Estimates for ideal, clean interfaces

[estimated r2SCAN+rVV10] P4/mbm Nb3B2(110) on P6222 TaGe2(0001): W_sep = 4.17 J m-2
[estimated r2SCAN+rVV10] SrTa2O6(100) with a HfGe2(010) overlayer (remark: this method failed a lab check: work of separation): W_sep = 1.37 J m-2
[estimated r2SCAN+rVV10] V5Si3(101) with a NdZn(111) overlayer: W_sep = 3.16 J m-2
[estimated r2SCAN+rVV10] Cmc21 Bi2SiO5(100) on I-42m Cu2ZnGeS4(001): W_sep = 0.63 J m-2
[estimated r2SCAN+rVV10] Ca3AsN(100) with a Co2Si(100) overlayer (remark: this method failed a lab check: work of separation): W_sep = 2.07 J m-2
[estimated r2SCAN+rVV10] TlBiTe2(0001) with a MgAu(111) overlayer (remark: this method failed a lab check: work of separation): W_sep = 0.8 J m-2
[estimated r2SCAN+rVV10] Nd(0001) with a Pt3Te4(0001) overlayer: W_sep = 2.05 J m-2
[estimated r2SCAN+rVV10] KO(110) with an Y2C(0001) overlayer (remark: this method failed a lab check: work of separation): W_sep = 2.35 J m-2
[estimated r2SCAN+rVV10] Pd(001) on a MgB2(10−11) substrate (remark: this method has passed no lab check, and failed one on pairs that react): W_sep = 3.86 J m-2
[estimated r2SCAN+rVV10] SiTe2(0001) with a Mo5Si3(110) overlayer: W_sep = 2.61 J m-2
[estimated r2SCAN+rVV10] Pm-3m CoAl(110) on P4/nmm LaCuOS(102) (remark: this method failed a lab check: work of separation): W_sep = 1.31 J m-2
[estimated r2SCAN+rVV10] P63/mmc PtSb(10-10) on P4/mmm NbIr(110): W_sep = 3.22 J m-2
[estimated r2SCAN+rVV10] Co2AlSi2(11-20) with a LaTe(100) overlayer: W_sep = 1.68 J m-2
[estimated r2SCAN+rVV10] Ba3MgNb2O9(11-20) with a cubic SrZrO3(110) overlayer: W_sep = 2.35 J m-2
[estimated r2SCAN+rVV10] BaH2(001) with a SrZnO2(101) overlayer: W_sep = 1.07 J m-2
[estimated r2SCAN+rVV10] RbO(011) with a Cr2AlC(0001) overlayer (remark: this method failed a lab check: work of separation): W_sep = 0.78 J m-2
[estimated r2SCAN+rVV10] Ti5Se4(100) with a Co2FeAl(111) overlayer: W_sep = 2.75 J m-2
[estimated r2SCAN+rVV10] P6222 TaGe2(0001) on Pm-3m YZn(111): W_sep = 2.83 J m-2
[estimated r2SCAN+rVV10] RbPrSe2(0001) with a fcc Co(110) overlayer (remark: this method failed a lab check: work of separation): W_sep = 0.42 J m-2
[estimated r2SCAN+rVV10] B6P(01-12) with a SnF3(111) overlayer: W_sep = 2.16 J m-2
[estimated r2SCAN+rVV10] cubic CuI(100) with a CuAl(001) overlayer (remark: this method failed a lab check: work of separation): W_sep = 1.25 J m-2
[estimated r2SCAN+rVV10] Fm-3m NdTe(100) on P4mm BaTiO3(100) (remark: this method failed a lab check: work of separation): W_sep = 1.38 J m-2
[estimated r2SCAN+rVV10] Sc(0001) on a MoN(10−10) substrate (remark: this method has passed no lab check, and failed one on pairs that react): W_sep = 3.83 J m-2
[estimated r2SCAN+rVV10] Pa-3 PdSb2(111) on P-3m1 MgBe2N2(0001) (remark: this method failed a lab check: work of separation): W_sep = 0.78 J m-2